Mg2Ni3Ga2 [R-3m] by ML-DFT (r2SCAN) → estimated electronic band gap 0.00 eV
Ga₃In₈Si₅Te₈ [P2₁/c] by ML-DFT-PBEsol → estimated electronic band gap 0.00 eV
SrAgInF6 [P312] by ML-DFT (r2SCAN) → estimated electronic band gap 2.76 eV
Pd₄Sn [I4/m] by ML-DFT (r2SCAN) → estimated electronic band gap 0.00 eV
GeW₂S₆ [Pm] by ML-r2SCAN+rVV10 → estimated electronic band gap 0.73 eV
Ni₁₂Cu₃Mg [P4/mmm] by ML-DFT (r2SCAN) → estimated electronic band gap 0.00 eV
Cu₂Mn₃O₈ [C2/m] by ML-DFT (r2SCAN) → estimated electronic band gap 0.59 eV
BiSc₄Te₃ [P6₃/mmc] by ML-r2SCAN+rVV10 → estimated electronic band gap 0.00 eV